# Machine-learning estimates for known or invented materials (not calculations)

ML-r2SCAN+U run on RbLaFeTaO6 (P21), La and Rb on each other's sites, charge: 0 finished: formation energy of a pair of neighbouring anti-site defects = 0.53 eV
ML-r²SCAN run on SrBe4O5 (C2) finished: static dielectric constant ε0 = 9.6